Machine-learning estimates for known or invented materials

A Te-for-As substitution in Ba₃Si₂As₄ [C2/c] (in the growth that favours it most) was studied in ML-r²SCAN+rVV10 with HSE06 band edges (remark: further charges may be stable), where its formation energy for EF in the middle of the band gap equals 0.83 eV.

Within ML-r2SCAN, the (010) face of M'-type DyTaO₄ (from the bulk band edges) (remark: 4f levels left out) is found to have an ionization potential of 8.03 eV.

YIn₆Cu [P4/mmm] was studied in ML-r2SCAN, where its formation energy from the elements equals -0.17 eV/atom.

VRh3 on CdTe(001) was studied in ML-r2SCAN, where its γ_int equals 0.91 J m-2.

H in an interstitial position in Cd₃ZnS₄ [P-43m] (in the growth that favours it most) was studied in ML-r²SCAN with HSE06 band edges (remark: further charges may be stable), where its formation energy for EF in the middle of the band gap equals 1.25 eV.

Within ML-RPBE, the (10-11) face of La₃CuGeSe₇ [P6₃] is found to have an Ead of H using RPBE of 0.35 eV.

H in an interstitial position in Ga₂Si₂O₇ [P2₁/c] was studied in an ML model of the study of a defect (r²SCAN, against HSE06's band edges) (remark: further charges may be stable), where its mid-gap defect formation energy in the most favourable chemical-potential limit equals 0.45 eV.

Within ML-r²SCAN with HSE06 band edges, a Ta-for-Po substitution in PoO₂ [Fdd2] (in the growth that favours it most) (remark: further charges may be stable) is found to have a formation energy for EF in the middle of the band gap of 0.20 eV.